Properties predicted by machine learning for known or invented materials

We ran ML-HSE06 hybrid DFT on orthorhombic FeAsP (Pmn2$_{1}$) and found that its optical permittivity ε$_{opt}$ is 16.4.